- Hf₂AlIn₂GaO₁₀ (P3̄m1), N substituting for O (N_O): ML-DFT-HSE06 (remark: further charges may be stable) transition level ε(0/−) measured from the VBM 1.82 eV